# Approximate values from a learned model for real and hypothetical materials (not simulated directly)

Calculations on Ca2O2Br2 [C2/m, no. 12] with ML-DFT-r2SCAN yield a r2SCAN band gap without spin-orbit coupling of 3.46 eV.

Calculations on SiAg4GeRh4S12 [C2/m] with ML-DFT-r2SCAN yield a r2SCAN band gap without spin-orbit coupling of 0.89 eV.

Calculations on HfZnSr2Se5 [Cmc21, no. 36] with ML-DFT-r2SCAN yield a r2SCAN band gap without spin-orbit coupling of 1.01 eV.

With ML-DFT-r2SCAN, we obtain for Ta2Ba5O10 [Cmc21, no. 36] a r2SCAN band gap without spin-orbit coupling of 3.50 eV.

Calculations on C5H3BrOS [P21/c, no. 14] with ML-DFT-r2SCAN yield a r2SCAN band gap without spin-orbit coupling of 2.60 eV.

With ML-DFT-r2SCAN, we obtain for AlInAg2O4 [Cm, no. 8] a r2SCAN band gap without spin-orbit coupling of 0.77 eV.

Calculations on RbCO2F [P21/m, no. 11] with ML-DFT-r2SCAN yield a r2SCAN band gap without spin-orbit coupling of 5.74 eV.

Calculations on Ti3Mg2O8 [C2/m, no. 12] with ML-DFT-r2SCAN yield a r2SCAN band gap without spin-orbit coupling of 3.03 eV.

With ML-DFT-r2SCAN, we obtain for MoSbOF9 [P21/c] a r2SCAN band gap without spin-orbit coupling of 4.17 eV.

With ML-DFT-r2SCAN, we obtain for C13H21TeO4 [P21, no. 4] a r2SCAN band gap without spin-orbit coupling of 2.90 eV.

Calculations on As9O25Sb [I-4, no. 82] with ML-DFT-r2SCAN yield a r2SCAN band gap without spin-orbit coupling of 2.19 eV.

With ML-DFT-r2SCAN, we obtain for ZrNaCsBr6 [P-31c, no. 163] a r2SCAN band gap without spin-orbit coupling of 3.41 eV.

Calculations on Nb2VCdP2S14 [C2/c] with ML-DFT-r2SCAN yield a r2SCAN band gap without spin-orbit coupling of 0.97 eV.

With ML-DFT-r2SCAN, we obtain for cesium disulfate [C2/c, no. 15] a r2SCAN band gap without spin-orbit coupling of 6.05 eV.

With ML-DFT-r2SCAN, we obtain for PdAs2O7 [P-1, no. 2] a r2SCAN band gap without spin-orbit coupling of 1.55 eV.

With ML-DFT-r2SCAN, we obtain for C8H10FN3O2 [P-1, no. 2] a r2SCAN band gap without spin-orbit coupling of 3.39 eV.

With ML-DFT-r2SCAN, we obtain for Y2Ca2Ge4O13 [C2/c, no. 15] a r2SCAN band gap without spin-orbit coupling of 4.38 eV.

With ML-DFT-r2SCAN, we obtain for ScNaFr2I6 [Fm-3m, no. 225] a r2SCAN band gap without spin-orbit coupling of 2.58 eV.

Calculations on Na2K2SiTe5O3 [I4/mcm, no. 140] with ML-DFT-r2SCAN yield a r2SCAN band gap without spin-orbit coupling of 0.80 eV.

Calculations on lithium calcium aluminum fluoride [P-31c, no. 163] with ML-DFT-r2SCAN yield a r2SCAN band gap without spin-orbit coupling of 8.42 eV.

With ML-DFT-r2SCAN, we obtain for strontium orthostannate [Fddd, no. 70] a r2SCAN band gap without spin-orbit coupling of 3.10 eV.

With ML-DFT-r2SCAN, we obtain for C2H8CoMoN2O4 [P-6, no. 174] a r2SCAN band gap without spin-orbit coupling of 1.88 eV.

With ML-DFT-r2SCAN, we obtain for VGaCd2O6 [P21/c, no. 14] a r2SCAN band gap without spin-orbit coupling of 2.04 eV.

With ML-DFT-r2SCAN, we obtain for PdAl2ZrMgS10 [Pm, no. 6] a r2SCAN band gap without spin-orbit coupling of 0.64 eV.